Output of a DFT surrogate for possibly hypothetical materials (not first-principles results)

Cd₃ZnSe₄ in P4̄3m, cubic, Cl(Se) by ML-HSE06 (remark: further charges may be stable) => transition level above valence band (+1/0) 1.69 eV
BaF2 in Fm-3m, interstitial Ba by ML-r2SCAN with HSE06 band edges (remark: further charges may be stable) => transition level above valence band (+1/0) 7.84 eV
CsSb(AsO4)2 in P-3, O vacancy by ML-r2SCAN with HSE06 band edges (remark: further charges may be stable) => transition level above valence band (+1/0) 1.68 eV
wurtzite-stannite Cu₂MgSiSe₄, Si(Mg) by ML-HSE06 (remark: further charges may be stable) => transition level above valence band (+1/0) 0.72 eV
Ba₂MgBiSb in Cmc2₁, orthorhombic, Pb(Bi) by ML-HSE06 (remark: further charges may be stable) => transition level above valence band (+1/0) 0.01 eV
Sr₈AgBi₅ in I4̄, tetragonal, V(Sr) by ML-r2SCAN+rVV10 with HSE06 band edges (remark: further charges may be stable) => transition level above valence band (+1/0) 0.01 eV
PS(AsS4) in P4/n, O on As's site by ML-DD-RSH-CAM (remark: further charges may be stable) => transition level above valence band (+1/0) 1.23 eV
Ba₅SnTe₆ in C2/m, monoclinic, I(Te) by ML-r2SCAN+rVV10 with HSE06 band edges (remark: further charges may be stable) => transition level above valence band (+1/0) 2.28 eV
Cu₂ZnTi₂Ta₂O₁₂ in P1, triclinic, Fe(Zn) by ML-HSE06 (remark: further charges may be stable) => transition level above valence band (+1/0) 2.28 eV
Be2Ge2AsP3 in C2, O on As's site by ML-r2SCAN with HSE06 band edges (remark: further charges may be stable) => transition level above valence band (+1/0) 0.28 eV
CaTi5O11 in P21/c, interstitial Ti by ML-r2SCAN with HSE06 band edges (remark: further charges may be stable) => transition level above valence band (+1/0) 4.04 eV
TlZnP₃O₉ in Pbcm, orthorhombic, H(O) by ML-r2SCAN with HSE06 band edges (remark: further charges may be stable) => transition level above valence band (+1/0) 3.27 eV
HgZnSe2 in P-4m2, interstitial Zn by ML-r2SCAN+rVV10 with HSE06 band edges (remark: further charges may be stable) => transition level above valence band (+1/0) 0.93 eV
Ag₂ScSbO₅ in P1̄, triclinic, N(O) by ML-r2SCAN+rVV10 with HSE06 band edges (remark: further charges may be stable) => transition level above valence band (+1/0) 0.35 eV
Ag₂ZnSiS₄ in Pc, monoclinic, Fe(Zn) by ML-HSE06 (remark: further charges may be stable) => transition level above valence band (+1/0) 0.41 eV
BaSe3 in P-421m, Cl on Se's site by ML-HSE06 (remark: further charges may be stable) => transition level above valence band (+1/0) 0.71 eV